| formula | symmetry | functional | Young's modulus [GPa] |
|---|---|---|---|
| K6Mo2SO12 | Fm-3m | ML-r²SCAN | 49.6 |